Q: What does ML-DFT-r2SCAN give for a dilute solid solution of iridium in ruthenium metal (P6₃/mmc)?
A: The enthalpy of solution from the pure element is -0.06 eV.

Task: estimate the ML-HSE06 + SOC result for Hg0.1875Mg0.8125S0.4375Se0.1875Te0.375/MgSe on In0.125Al0.875Sb(001) (remark: this method failed a lab check).
Answer: CBO (MgSe − Hg₀.₁₈₇₅Mg₀.₈₁₂₅S₀.₄₃₇₅Se₀.₁₈₇₅Te₀.₃₇₅) 0.56 eV

Q: What does ML-DFT-r2SCAN give for MgSeO3·2H2O (P21/c) (at 300 K)?
A: The lattice thermal conductivity κl in the absence of isotopic disorder is 2.85 W/(m K).

Task: estimate the ML-DFT-r2SCAN result for ErS/Si(110), with Ge segregated at the interface.
Answer: interfacial energy 0.73 J m⁻²

Q: What does ML-DFT-r2SCAN give for the Hf₃Pb₂S₈ (311̄) surface (C2/m) (from the bulk band edges)?
A: The ionization energy is 5.83 eV.

Task: estimate the ML-DFT-r2SCAN result for Ni₃Sc₃Si₄ (Im3̄m).
Answer: bulk modulus B 137 GPa

Task: estimate the ML-DFT-r2SCAN result for AgPd(SeO₄)₂ (C2/m) (remark: without LO-TO splitting).
Answer: highest Γ-point phonon frequency 894 cm⁻¹

Q: What does ML-r²SCAN+rVV10 with HSE06 band edges give for the AgInSe₂(103)/Si₂N₂O(100) interface, fit 4?
A: The VBO (AgInSe₂ − Si₂N₂O) is 1.99 eV.

Task: estimate the ML-DFT-r2SCAN result for Sc6IrSn2 (P-62m).
Answer: shear modulus 40.9 GPa

Q: What does ML-HSE06 + SOC give for the Si₀.₁₅₆₂₅Ge₀.₇₁₈₇₅Sn₀.₁₂₅/Si₁₋ₓGeₓ (x = 0.25) heterojunction on a (001) Ge substrate (remark: this method failed a lab check)?
A: The CBO (Si₀.₇₅Ge₀.₂₅ − Si₀.₁₅₆₂₅Ge₀.₇₁₈₇₅Sn₀.₁₂₅) is -0.60 eV.

Q: What does ML-HSE06 + SOC give for GaAs0.75Sb0.25/Si0.25Ge0.75 on Si(001) (remark: this method failed a lab check)?
A: The VBO (GaAs₀.₇₅Sb₀.₂₅ − Si₀.₂₅Ge₀.₇₅) is 0.07 eV.

Q: What does ML-r²SCAN+rVV10 give for Sr₄SiAs₄ (P4̄3n)?
A: The enthalpy of formation is -1.24 eV per atom.